Machine-learning estimates, not calculations

1. fluorite CaF2, Si_int in charge state 0: ML-predicted r2SCAN diffusion barrier 1.01 eV
2. Cu2O (space group Pn-3m), +1 state of the interstitial N atom, cuprite: ML-r2SCAN migration barrier 0.94 eV
3. BeO, +1 state of the W interstitial, wurtzite: ML-predicted r2SCAN rate-limiting migration barrier 2.17 eV
4. monoclinic ZrO2, interstitial C carrying total charge 0: estimated HSE06 long-range migration barrier 2.15 eV
5. rock-salt MgO, mobile interstitial Fe, q = +3: ML-predicted r2SCAN migration barrier 0.84 eV
6. YOF (space group R-3m), Pt_int [0], rhombohedral: ML-estimated r2SCAN long-range migration barrier 1.49 eV
7. La2O3 (space group P-3m1), I migration by the interstitial mechanism, hexagonal, charge +1: ML-predicted HSE06 migration enthalpy 1.05 eV
8. SiC, substitutional N on the C sublattice diffusing with a C vacancy in charge state 0, 4H: estimated HSE06 diffusion barrier 3.83 eV
9. LaAlO3, Co atom at an interstitial site [+3], rhombohedral: ML-predicted HSE06 migration barrier 2.6 eV
10. bixbyite In2O3, Fe interstitial carrying total charge 0: estimated HSE06 diffusion barrier 0.81 eV
11. SiO2 (space group P3221), Hf on interstitial sites with charge +1, α-quartz: surrogate r2SCAN long-range migration barrier 1.02 eV
12. TiN (space group Fm-3m), Mo_N + V_N complex, rock-salt: ML-estimated r2SCAN migration barrier 3.79 eV
13. ZnTe (space group F-43m), interstitial Fe atoms in charge state 0, zinc-blende: estimated r2SCAN energy barrier for diffusion (excluding formation) 0.53 eV
14. TiO2 (space group P42/mnm), +3 state of Ru in interstitial configuration, rutile: surrogate r2SCAN migration enthalpy 2 eV
15. BAs (space group F-43m), molybdenum migration by the interstitial mechanism, zinc-blende, charge +4: estimated r2SCAN hopping barrier for long-range diffusion 2.88 eV
16. Si3N4 (space group P63/m), O_N with a neighbouring V_N with charge +4, β-phase: ML-r2SCAN kinetic barrier to long-range diffusion 3.29 eV